Approximate values: calculated results with some random noise added.

Next is interstitial Hf diffusion in GaN (q=+4) (remark: In r2SCAN a form with the displaced host atom further from the guest, or the host further rearranged, lies up to 0.2 eV below the lowest compact form), where approximate r2SCAN meta-GGA puts the Em (3D, upper bound) at 2.5 eV.
Method: approximate HSE06 hybrid DFT; property: association energy (neutral defects, positive if bound); structure: a vacancy of B next to interstitial H in h-BN (P63/mmc) (remark: v_B can rearrange into a lower defect); value: about 5.50 eV.
For a film of Ti₃Pd₅ on 3C-SiC(110) (remark: this method failed its lab check), the n-type Schottky barrier height expected from approximate r2SCAN with HSE06 band edges is 0.61 eV.
In approximate HSE06 hybrid DFT, the association energy (neutral defects, positive if bound) associated with a P-on-In antisite neighboring substitutional S on the P site in InP is about 0.78 eV.
